{"compound": "Ba2TaVO6", "space_group": "I4/mmm, #139", "method": "ML-r2SCAN+U", "remark": "without LO-TO splitting", "highest optical phonon frequency at Γ [1/cm]": 783}
{"compound": "KCdAg3Sb2Cl12", "space_group": "R-3m, #166", "method": "ML-r2SCAN+rVV10", "remark": "without LO-TO splitting", "highest optical phonon frequency at Γ [1/cm]": 285}